crystal	space group	theory	plasma frequency [eV]
MgZr4Bi5Pt2Rh	Amm2	ML-r²SCAN	2.29